Output of a DFT surrogate for known or invented materials (not calculations):

With ML-r2SCAN, we obtain for ZrNbMn₂ [P4/mmm] (remark: probably metallic, and in good metals electrons carry most of the heat) a minimum lattice thermal conductivity of 0.766 W/(m K).
With ML-r2SCAN, we obtain for BeIrAs2 [Pmn21] (remark: probably metallic, and in good metals electrons carry most of the heat) a minimum lattice thermal conductivity of 0.92 W/(m K).
With ML-r2SCAN, we obtain for CaMgIr₂ [P4/mmm] (remark: probably metallic, and in good metals electrons carry most of the heat) a minimum lattice thermal conductivity of 0.700 W/(m K).
Calculations on Sr6Pd2Cd [P-31m] with ML-r2SCAN (remark: probably metallic, and in good metals electrons carry most of the heat) yield a minimum lattice thermal conductivity of 0.295 W/(m K).
Calculations on EuScBi₃Au [P6₃/mmc] with ML-r2SCAN+rVV10 (remark: probably metallic, and in good metals electrons carry most of the heat) yield a minimum lattice thermal conductivity of 0.352 W/(m K).
Calculations on RuNi₂Pt₄Y [P4mm] with ML-r2SCAN (remark: probably metallic, and in good metals electrons carry most of the heat) yield a minimum lattice thermal conductivity of 0.87 W/(m K).
With ML-r2SCAN+rVV10, we obtain for La₃ZnAs₅ [P6₃/mcm] (remark: probably metallic, and in good metals electrons carry most of the heat) a minimum lattice thermal conductivity of 0.598 W/(m K).
With ML-r2SCAN, we obtain for LaMn₂B₃ [P6/mmm] (remark: probably metallic, and in good metals electrons carry most of the heat) a minimum lattice thermal conductivity of 1.57 W/(m K).
Calculations on Co2TiSc [Fm-3m] with ML-r2SCAN (remark: probably metallic, and in good metals electrons carry most of the heat) yield a minimum lattice thermal conductivity of 1.31 W/(m K).
With ML-r2SCAN, we obtain for Ti₃In₂Al [P4/mmm] (remark: probably metallic, and in good metals electrons carry most of the heat) a minimum lattice thermal conductivity of 0.99 W/(m K).
Calculations on AuPd₄Ag [C2/m] with ML-r2SCAN (remark: probably metallic, and in good metals electrons carry most of the heat) yield a minimum lattice thermal conductivity of 0.703 W/(m K).
Calculations on Ti₆GeBi₂ [P6̄2m] with ML-r2SCAN (remark: probably metallic, and in good metals electrons carry most of the heat) yield a minimum lattice thermal conductivity of 0.785 W/(m K).